| compound | theory | remark | electron Schottky barrier [eV] |
|---|---|---|---|
| GaF3(10-14) contacted by Au(100) | ML-r²SCAN+rVV10 with HSE06 band edges | this method failed a lab check | 1.50 |
| P21/m Ta2Se3(10-1) on R-3m AgScO2(01-12) | ML-r²SCAN+rVV10 with HSE06 band edges | this method failed a lab check | 1.55 |
| Ho2O3(110) contacted by ZrSiS(001) | ML-r²SCAN+rVV10 with HSE06 band edges | this method failed a lab check; 4f levels left out | 3.25 |
| BaAgSb(0001) contacted by LiPd(10-11) | ML-r²SCAN+rVV10 with HSE06 band edges | this method failed a lab check | 0.52 |
| Fm-3m Cu(111) on I-42m Zr3GeO8(001) | ML-r²SCAN+rVV10 with HSE06 band edges | this method failed a lab check | 1.38 |
| Ge2ON2(100) contacted by HfN(100) | ML-r²SCAN+rVV10 with HSE06 band edges | this method failed a lab check | 1.71 |
| Te(10-10) contacted by Nb2C(100) | ML-r²SCAN+rVV10 with HSE06 band edges | this method failed a lab check | 0.36 |
| Pm-3m NbRh3(100) on P42/nmc ZrO2(001) | ML-r²SCAN+rVV10 with HSE06 band edges | this method failed a lab check | 1.31 |
| ε-GaSe(0001) contacted by IrSi(011) | ML-r²SCAN+rVV10 with HSE06 band edges | this method failed a lab check | 0.60 |
| P-421c Pd4Se(100) on I41/a SrZnF4(001) | ML-r²SCAN+rVV10 with HSE06 band edges | this method failed a lab check | 2.34 |
| Sb2Se3(100) contacted by SrPd5(10-10) | ML-r²SCAN+rVV10 with HSE06 band edges | this method failed a lab check | 0.59 |
| MgGeN2(010) contacted by LaRu2(100) | ML-r²SCAN+rVV10 with HSE06 band edges | this method failed a lab check | 1.88 |
| TiNiSn(110) contacted by Nb3Pt(110) | ML-r²SCAN+rVV10 with HSE06 band edges | this method failed a lab check | 0.10 |
| AgAlO2(10-10) contacted by TaP(001) | ML-r²SCAN+rVV10 with HSE06 band edges | this method failed a lab check | 0.88 |
| TiO2(110) (P4_2/mnm) contacted by Cr3C2(001) | ML-r²SCAN+rVV10 with HSE06 band edges | this method failed a lab check | 0.39 |
| AcCl3(10-10) contacted by Pd20Te7(11-20) | ML-r²SCAN+rVV10 with HSE06 band edges | this method failed a lab check | 2.60 |
| BaZrO3(100) contacted by NiSb2(110) | ML-r²SCAN+rVV10 with HSE06 band edges | this method failed a lab check | 1.75 |
| P63/mmc AuSn(10-11) on P42/mnm MgTa2O6(100) | ML-r²SCAN+rVV10 with HSE06 band edges | this method failed a lab check | 0.50 |
| Im-3m Nb(100) on F-43m GaAs(110) | ML-r²SCAN+rVV10 with HSE06 band edges | this method failed a lab check | 0.80 |
| P63/mmc Mg(0001) on P21/m V2O5(001) | ML-r²SCAN+rVV10 with HSE06 band edges | this method failed a lab check | 0.17 |
| BaNiF6(11-20) contacted by ZrN(100) | ML-r²SCAN+rVV10 with HSE06 band edges | this method failed a lab check | 0.54 |
| Pm-3m YMg(100) on Fm-3m CaO(100) | ML-r²SCAN+rVV10 with HSE06 band edges | this method failed a lab check | 0.80 |
| ZnSe(111)A contacted by Ir2P(110) | ML-r²SCAN+rVV10 with HSE06 band edges | this method failed a lab check | 1.26 |
| cubic GeTe(100) contacted by IrO2(100) | ML-r²SCAN+rVV10 with HSE06 band edges | this method failed a lab check | 0.44 |